Estimated by a model fitted to DFT

surrogate HSE run on θ-Al2O3 (C2/m), Mg on Al's site next to interstitial Cl finished: complex binding energy (> 0 is attractive) for Mg_Al⁻¹ + Cl_i⁺¹ -> (Mg_Al-Cl_i)⁰ = 1.1 eV
ML-predicted HSE run on m-hafnium(IV) oxide, Si incorporated on the Hf sublattice adjacent to Na at an interstitial site (Si_Hf–Na_i) finished: complex binding energy (> 0 is attractive) for Si_Hf⁻² + Na_i⁺¹ -> (Si_Hf-Na_i)⁻¹ = 1.35 eV
surrogate HSE run on zinc blende Si0.5Ge0.5, Bi incorporated on the Si sublattice adjacent to Co incorporated on the Si sublattice (Bi_Si–Co_Si), an ordered alloy finished: complex binding energy (> 0 is attractive) for Bi_Si⁺¹ + Co_Si⁰ -> (Bi_Si-Co_Si)⁺¹ = 0.14 eV
ML-estimated HSE run on MgO (Fm-3m), interstitial F next to interstitial Ni finished: complex binding energy (> 0 is attractive) for F_i⁻¹ + Ni_i⁰ -> (F_i-Ni_i)⁻¹ = 0.4 eV
surrogate r²SCAN run on zinc blende ZnS (F-43m, #216), I–vacancy pair moving on the S sublattice, q = +3 finished: migration barrier = 1.88 eV
ML-predicted HSE run on ZrO2 (P21/c), Fe migration by the interstitial mechanism, monoclinic, charge +1 finished: migration barrier = 2.68 eV
ML-HSE run on 2H-moly disulfide (P63/mmc, #194), F incorporated on the S sublattice adjacent to Zn incorporated on the Mo sublattice (F_S–Zn_Mo) finished: complex binding energy (> 0 is attractive) for neutral defects = 1.76 eV
surrogate HSE run on wurtzite GaN (P63mc), As on Ga's site next to interstitial C finished: complex binding energy (> 0 is attractive) for neutral defects = 1.88 eV